GaAu2Mg3 (P-3m1), V_Mg^{0}, Mg-rich regime by ML-r2SCAN meta-GGA => E_form 0.74 eV
Ga4V (I4/m), v_V^{0}, V-rich regime by ML-r2SCAN meta-GGA => E_form 1.57 eV